Estimated by a model fitted to DFT

1. SiC [F-43m], migration of interstitial O, 3C, charge +2: estimated r2SCAN hopping barrier for long-range diffusion 3.39 eV